Machine-learning estimates, not calculations

At the ML-r2SCAN+rVV10 level, HoAs(100) [Fm3̄m]/TaP(101) [I4₁md] shows an interfacial work of separation of 1.77 J/m^2.